These calculated values have been blurred a little, so none is exact

HfZrO4 in Pc, single H interstitial as a nearest neighbour of Y substituting for Hf, an ordered alloy; approximate HSE06; pair binding energy (Y_Hf(-1) + H_i(-1) → Y_Hf–H_i(-2)): 0.4 eV
α-Al2O3 in R-3c, C on O's site next to F on O's site; approximate HSE06 (remark: C_O–F_O(-1) has rearranged away from the named sites); ε(-1/-3) above the valence band maximum: 7.85 eV
zinc-blende CdTe in F-43m, Na replacing a Cd atom paired with a V_Te vacancy; approximate HSE06; pair binding energy (Na_Cd(-1) + v_Te(+2) → Na_Cd–v_Te(+1)): 1.07 eV
diamond-cubic Ge in Fd-3m, Ge monovacancy adjacent to an interstitial H atom; approximate HSE06; binding energy (positive if they attract) (between neutral defects): 2 eV
HfSiO4 in I41/amd, N at an O site paired with a P_Si substitution; approximate HSE06; (0/-2) level measured from the valence band maximum: 6.56 eV
bixbyite Y2O3, Si at a site normally held by Y with Si substituting for Y as its nearest neighbour; approximate HSE06 (remark: the host may rearrange around Si_Y–Si_Y(0)); fixed-charge binding energy for Si_Y(-1) + Si_Y(+1) → Si_Y–Si_Y(0): 0.76 eV
BAs in F-43m, migration of interstitial Ru, zinc-blende, charge 0, unpaired electrons: 2; approximate HSE06; long-range migration barrier (in all three dimensions): 2.36 eV
cuprite Cu2O, vacant Cu site next to the Mg-on-Cu substitution; approximate HSE06; binding energy when E_F lies at mid-gap: 2 eV
β-Ga2O3, nearest-neighbor pair of Hf on the Ga site and a Ca atom occupying a Ga site; approximate HSE06; charge-conserving binding energy for Ca_Ga(0) + Hf_Ga(+1) → Ca_Ga–Hf_Ga(+1): 0.32 eV
HfO2, Mo in interstitial configuration in the +2 charge state, polar orthorhombic; approximate r2SCAN (remark: If the spin changes on the way, to 2 unpaired electrons, the barrier in r2SCAN could be as low as 2.79 eV; If the spin changes on the way, to 2 unpaired electrons, the barrier in HSE06 could be as low as 2.98 eV); long-range migration barrier (along [1 0 0]): 2.6 eV
GaP in F-43m, Mg migration by the vacancy mechanism, zinc-blende, on Ga's site, paired with a vacancy of Ga, charge -4; approximate HSE06 (remark: The guest and the vacancy have formal charges of one sign, so they may repel, and be kept together only by the definition; In r2SCAN a form with the empty site further from the guest, or the host further rearranged, lies up to 0.3 eV below the lowest compact form; The r2SCAN search in 216 sites also met a path whose top is at only about 1.8 eV); kinetic barrier to long-range diffusion (in all three dimensions): 2.99 eV
In0.5Ga0.5As, with In and Ga in alternate (001) planes (the real alloy is mostly random), Se on the As site paired with a As vacancy [+2]; approximate HSE06 (remark: The guest and the vacancy have formal charges of one sign, so they may repel, and be kept together only by the definition); migration barrier (within the (0 0 1) plane): 2.74 eV
4H-SiC in P63mc, B on C's site next to Si on C's site; approximate HSE06; binding energy (positive if they attract) (B_C(0) + Si_C(+1) → B_C–Si_C(+1)): 1.64 eV
hexagonal La2O3, 1NN complex of a single Hf atom replacing La with Ge on the La sublattice; approximate HSE06 (remark: the host may rearrange around Ge_La–Hf_La(-2)); equilibrium binding energy at the conduction band's bottom: 0.07 eV
rutile SnO2, nearest-neighbor pair of Nb in place of one Sn atom and substitutional Ga on the Sn sublattice; approximate HSE06; fixed-charge binding energy for Ga_Sn(-1) + Nb_Sn(+1) → Ga_Sn–Nb_Sn(0): 0.81 eV
zinc-blende GaAs in F-43m, In_Ga-In_Ga complex; approximate HSE06; binding energy of the 0 complex: 0.44 eV
MgO in Fm-3m, O vacancy paired with the O vacancy; approximate HSE06; defect-pair binding energy for v_O(0) + v_O(0) → v_O–v_O(0): 0.17 eV
2H-MoS2, C substituting for S in the first coordination shell of Re on the Mo sublattice; approximate HSE06; energy of the +1/0 transition below the conduction band bottom: 1.39 eV
m-ZrO2, Ga occupying one Zr site as a nearest neighbour of a single N atom replacing O; approximate HSE06; energy of the +4/+3 transition above the valence band top: 0.65 eV
c-Si, nearest-neighbor pair of selenium on the silicon site and gold on the silicon site; approximate HSE06; binding energy with the Fermi level at the valence band's top: 0.68 eV
c-In2O3, first-neighbour pair formed by a single F atom replacing O and N at a site normally held by O; approximate HSE06; binding energy of the complex formed via F_O(+1) + N_O(+1) → F_O–N_O(+2): 0.41 eV
alpha-quartz SiO2 in P3221, nearest-neighbour configuration of a single Ge atom replacing Si and a vacancy on the O sublattice; approximate HSE06; transition level for 0/-1 relative to the VBM: 6.77 eV
GeO2, Y_Ge–V_Ge pair in the -5 charge state, rutile; approximate r2SCAN (remark: The guest and the vacancy have formal charges of one sign, so they may repel, and be kept together only by the definition); migration barrier (within the (1 1 0) plane): 2.45 eV
InP, In-site La with an adjacent In vacancy in charge state -3, zinc-blende; approximate r2SCAN (remark: The r2SCAN search in 216 sites also met a path whose top is at only about 1.9 eV); activation energy for migration (in all three dimensions): 1.56 eV
orthorhombic Si2N2O, missing silicon atom; approximate HSE06 (remark: v_Si(-3) may not be converged; v_Si(-4) may not be converged; v_Si can rearrange into a lower defect); -3/-4 level relative to the VBM: 4.36 eV
WSe2 in P63/mmc, O migration by the vacancy mechanism, bulk 2H, on Se's site, paired with a vacancy of Se, charge 0; approximate r2SCAN; migration barrier (within the (0 0 1) plane): 3.39 eV
hexagonal GaN, F on N's site next to Mg on Ga's site; approximate HSE06; binding energy (attraction positive) for F_N(+2) + Mg_Ga(-1) → F_N–Mg_Ga(+1): 1.54 eV
zinc-blende ZnTe, mobile interstitial Pd carrying total charge 0; approximate HSE06; migration barrier (in all three dimensions): 0.17 eV
rhombohedral LaAlO3, Mg on Al's site next to a vacancy of Al; approximate HSE06; transition level above valence band (-2/-4): 1.6 eV
wurtzite AlN, Ca_Al-Ge_Al complex; approximate HSE06; binding energy associated with Ca_Al(+1) + Ge_Al(+1) → Ca_Al–Ge_Al(+2): 0 eV
C in Fd-3m, B occupying one C site paired with P on the C sublattice at nearest-neighbour distance; approximate HSE06; binding energy (positive if they attract) (between neutral defects): 5.59 eV
B4 ZnO, S_O substitution beside F replacing an O atom; approximate HSE06; pair binding energy for a Fermi level at the conduction band's bottom: 0.1 eV